| crystal | space group | functional | predicted Eg^dir (with SOC) [eV] |
|---|---|---|---|
| AgTiO2F | P2/m | ML-HSE06 | 3.19 |
| Cs3F9Yb2 | P-3m1, trigonal | ML-HSE06 | 5.80 |
| Bi2Cs2O12RaSrTe2 | P-1, triclinic | ML-HSE06 | 3.27 |
| At3I9Y2 | P63/mmc, hexagonal | ML-HSE06 | 1.70 |
| RbS3V | P21/m, monoclinic | ML-HSE06 | 1.18 |
| Gd3TaNbO9 | P-1 | ML-r2SCAN | 0.89 |
| HfNa2Rb2Te4 | C222, orthorhombic | ML-r2SCAN+rVV10 | 2.25 |
| Ca2MoO5 | Pnma, orthorhombic | ML-HSE06 | 3.57 |
| GdO28Sn2TaV8 | Pc, monoclinic | ML-HSE06 | 4.07 |
| Br4Cl2HfK2 | P212121, orthorhombic | ML-r2SCAN+rVV10 | 3.70 |
| Ga2MgP4Sn | I-42m, tetragonal | ML-GW (G₀W₀@r2SCAN) | 2.21 |
| AcClI2 | Cmcm, orthorhombic | ML-HSE06 | 3.78 |
| CeAg3F7 | Cm | ML-HSE06 | 2.40 |
| BiLuO3 | R-3, rhombohedral | ML-r2SCAN | 2.79 |
| Ag2GeHgO2Se2 | P-1, triclinic | ML-r2SCAN+rVV10 | 0.59 |
| Br6GeInSc | P312, trigonal | ML-r2SCAN+rVV10 | 2.37 |